1. In0.125Al0.875As0.3125P0.6875/Al0.0625Ga0.9375As0.4375P0.5625 heterojunction, (001) orientation, at the in-plane lattice constant of GaAs: ML-HSE06 with spin–orbit coupling (remark: this method failed a lab check) electron barrier from the first layer into the second 0.32 eV
2. GaAsP (P content 37.5%)/In0.3125Al0.6875As0.3125P0.6875 heterojunction, (110) orientation, at the in-plane lattice constant of GaAs: ML-HSE06 with spin–orbit coupling (remark: this method failed a lab check) electron barrier from the first layer into the second -0.04 eV
3. Si0.0625Ge0.875Sn0.0625/Si0.0625Ge0.9375 on Si0.875Ge0.125(001): ML-HSE06 with spin–orbit coupling (remark: this method failed a lab check) electron barrier from the first layer into the second 0.04 eV
4. ZnS0.25Se0.375Te0.375/SiGe (Ge content 53.125%) heterojunction, (001) orientation, at the in-plane lattice constant of GaAs: ML-HSE06 with spin–orbit coupling (remark: this method failed a lab check) electron barrier from the first layer into the second -0.35 eV
5. AlAsSb (Sb content 31.25%)/InAsP (P content 68.75%) heterojunction, (001) orientation, at the in-plane lattice constant of InP: ML-HSE06 with spin–orbit coupling (remark: this method failed a lab check) electron barrier from the first layer into the second -0.63 eV
6. In0.75Al0.25As/In0.9375Ga0.0625As0.3125P0.6875 on InP(001): ML-HSE06 with spin–orbit coupling (remark: this method failed a lab check) electron barrier from the first layer into the second -0.03 eV
7. In0.5625Ga0.4375As0.3125P0.6875/In0.3125Al0.1875Ga0.5As on In0.375Al0.625As(001): ML-HSE06 with spin–orbit coupling (remark: this method failed a lab check) electron barrier from the first layer into the second -0.03 eV
8. AlGaSb (Al content 81.25%)/In0.5Al0.5As0.625Sb0.375 heterojunction, (110) orientation, at the in-plane lattice constant of InAs: ML-HSE06 with spin–orbit coupling (remark: this method failed a lab check) electron barrier from the first layer into the second -0.61 eV
9. In0.3125Ga0.6875As0.6875P0.3125/AlGaAs (Al content 18.75%) heterojunction, (110) orientation, at the in-plane lattice constant of InP: ML-HSE06 with spin–orbit coupling (remark: this method failed a lab check) electron barrier from the first layer into the second 0.13 eV
10. MgSTe (Te content 12.5%)/GaP heterojunction, (001) orientation, at the in-plane lattice constant of GaAs: ML-HSE06 with spin–orbit coupling (remark: this method failed a lab check) electron barrier from the first layer into the second -0.47 eV
11. In0.1875Ga0.8125As0.25P0.5625Sb0.1875/InAlAs (In content 31.25%) heterojunction, (110) orientation, at the in-plane lattice constant of GaAs: ML-HSE06 with spin–orbit coupling (remark: this method failed a lab check) electron barrier from the first layer into the second -0.07 eV
12. InGaAs (In content 18.75%)/GaAs heterojunction, (110) orientation, at the in-plane lattice constant of AlAs0.875Sb0.125: ML-HSE06 with spin–orbit coupling (remark: this method failed a lab check) electron barrier from the first layer into the second 0.10 eV
13. Cd0.625Mg0.375S0.8125Te0.1875/In0.25Al0.75P0.625Sb0.375 on In0.5Al0.5As(001): ML-HSE06 with spin–orbit coupling (remark: this method failed a lab check) electron barrier from the first layer into the second 0.45 eV
14. AlAsSb (Sb content 50%)/AlAsSb (Sb content 62.5%) heterojunction, (001) orientation, at the in-plane lattice constant of GaP: ML-HSE06 with spin–orbit coupling (remark: this method failed a lab check) electron barrier from the first layer into the second -0.02 eV
15. AlAsSb (Sb content 31.25%)/CdSTe (Te content 25%) heterojunction, (001) orientation, at the in-plane lattice constant of AlAs0.125Sb0.875: ML-HSE06 with spin–orbit coupling (remark: this method failed a lab check) electron barrier from the first layer into the second -0.67 eV
16. Al0.6875Ga0.3125As0.5P0.5/In0.75Al0.25As on InP(110): ML-HSE06 with spin–orbit coupling (remark: this method failed a lab check) electron barrier from the first layer into the second -0.25 eV